# A fitted model's guesses for real and hypothetical materials (not calculations)

tetragonal La2Rh3PdSn4 (P-4m2) by ML-r2SCAN meta-GGA => plasma frequency 3.93 eV
NdHg (Pm-3m) by ML-r2SCAN meta-GGA => plasma frequency 4.58 eV
orthorhombic NbRh3Zn2 (Ama2) by ML-r2SCAN meta-GGA => plasma frequency 3.05 eV
trigonal Mg49Zn7Si4Ir4 (P-3m1) by ML-r2SCAN meta-GGA => plasma frequency 3.40 eV
trigonal Hf2CdHgSb2 (P-3m1) by ML-r2SCAN meta-GGA => plasma frequency 3.66 eV
monoclinic Ta2Si3As (P21/m) by ML-r²SCAN, from the Fermi surface => average plasma frequency 2.98 eV
rhombohedral FrGa12Ir2 (R-3m) by ML-r2SCAN meta-GGA => plasma frequency 3.48 eV
triclinic Li2Pd13 (P-1) by ML-r2SCAN meta-GGA => plasma frequency 4.06 eV
rhombohedral Sr3Al7Ga5Ni2 (R-3m) by ML-r2SCAN meta-GGA => plasma frequency 3.52 eV
monoclinic Hf5Rh6Ge (P2/m) by ML-r2SCAN meta-GGA => plasma frequency 3.02 eV
monoclinic Y4Nb2Te2AsS6 (P2/m) by ML-r²SCAN+rVV10 => plasma frequency 1.89 eV
tetragonal Mg3Al2V24Zn9Ga (I-4m2) by ML-r2SCAN meta-GGA => plasma frequency 1.62 eV
tetragonal Mn9SnPt2 (P4/mmm) by ML-r2SCAN meta-GGA => plasma frequency 3.21 eV
tetragonal Zr2Ga9AgRu (P4/mbm) by ML-r2SCAN meta-GGA => plasma frequency 3.76 eV
tetragonal Tc7Ag7BRu18 (P4/mmm) by ML-r2SCAN meta-GGA => plasma frequency 4.36 eV
La8Si3P4 (C2/m) by ML-r²SCAN+rVV10 => plasma frequency 1.42 eV
orthorhombic Zr2CrGe6 (C222) by ML-r2SCAN meta-GGA => plasma frequency 3.33 eV
rhombohedral MnIn4Ni3Se8 (R-3m) by ML-r²SCAN+rVV10 => plasma frequency 2.47 eV
trigonal Sc2SnO (P3121) by ML-r²SCAN, from the Fermi surface => average plasma frequency 1.53 eV
rhombohedral BaCa2Pt7B2 (R-3m) by ML-r2SCAN meta-GGA => plasma frequency 3.05 eV
tetragonal Sr2Y9Co3Ir7 (P4/mmm) by ML-r2SCAN meta-GGA => plasma frequency 2.74 eV
hexagonal Sr8La6CoIr3 (P-62m) by ML-r2SCAN meta-GGA => plasma frequency 1.56 eV
rhombohedral CaIn3(BO3)4 (R32) by ML-r2SCAN meta-GGA => plasma frequency 0.76 eV
monoclinic LiCaY2Te4 (P2/m) by ML-r²SCAN+rVV10 => plasma frequency 3.18 eV